Rough figures, taken from calculations and perturbed at random.

The approximate DFT (r2SCAN) number for the upper-bound migration energy Em parallel to the (0 0 1) plane of interstitial antimony diffusion in GeO2 (P42/mnm, tetragonal, rutile, charge state +5) is 2.34 eV.
The value we adopt for the approximate DFT (r2SCAN) barrier to migration in the [0 0 1] direction of interstitial nickel diffusion in HfO2 (Pca21, orthorhombic, polar orthorhombic, charge state +2, unpaired electrons: 2) is about 2.2 eV.
If approximate DFT (r2SCAN) is used for interstitial tantalum diffusion in SiC (F-43m, cubic, 3C, charge state +1) (remark: r2SCAN's barrier changed by -0.30 eV from the smaller supercell to the larger, so it may not be converged in the cell's size; In r2SCAN, at the lowest form, the triplet lies only +0.33 eV from the closed shell before it relaxes, and it has a path only in the smaller cell), the resulting migration energy (Em) for three-dimensional transport is about 1.42 eV.
If approximate r²SCAN+rVV10 with HSE06 band edges is used for the hexagonal CdSe(0001)A/cubic Li2O(111) heterointerface, the resulting CBO (CdSe relative to Li2O) is -3.7 eV.
According to approximate hybrid DFT (HSE06), the solute segregation energy ΔE_seg referenced to a bulk-like site in Ge for Te in place of Ge or Si at the interface of Ge on Si(001) (1.69×10¹⁴ per cm²) equals -0.11 eV.
According to approximate PBE0, the Eb for S_O[0] + F_i[−] → (S_O–F_i)[−] (positive means attraction) for S on O's site next to interstitial F in α-quartz SiO2 (P3221) (remark: F_i can rearrange into a lower defect) equals about 0.25 eV.
The approximate r²SCAN+rVV10 with HSE06 band edges value of the VBO (BiI3 relative to GaTe) for a bilayer with GaTe on top of BiI3 (remark: this method failed a lab check: barrier for holes) is -0.91 eV.
Entry for substitutional Al on Ge or Si sites at the Ge/Si(001) interface (1.69×10¹⁴ atoms/cm²): approximate hybrid DFT (HSE06) solute segregation energy ΔE_seg referenced to a bulk-like site in Si = -0.62 eV.
[approximate HSE06 with spin–orbit coupling] The VBO (In0.6875Al0.3125As0.3125P0.6875 relative to Al0.3125Ga0.6875As0.875P0.125) for In0.6875Al0.3125As0.3125P0.6875/Al0.3125Ga0.6875As0.875P0.125 on In0.625Al0.375P(001) is -0.4 eV.
We consider In0.6875Al0.0625Ga0.25As/InP on InP(110), for which the approximate HSE06 with spin–orbit coupling CBO (InP relative to In0.6875Al0.0625Ga0.25As) is -0.09 eV.
According to approximate dielectric-dependent hybrid with spin–orbit coupling, the VBO (KSbO3 relative to Sr0.5Ca0.5TiO3) for KSbO3/Sr0.5Ca0.5TiO3 on Sr0.5Ca0.5TiO3(001) equals about -1.01 eV.
For reference, the approximate hybrid DFT (HSE06) Eb for neutral defects (positive means attraction) for P on Si's site next to a vacancy of Hf in HfSiO4 (I41/amd) (remark: P_Si–v_Hf can rearrange into a lower defect) is about 5.7 eV.
With approximate hybrid DFT (HSE06), the transition level (−/3−) below Ec for a lithium dopant on a gallium site neighboring a lithium dopant on a gallium site (LiGa–LiGa) in wurtzite GaN (remark: the host may rearrange around Li_Ga–Li_Ga(-1)) is about 1.3 eV.
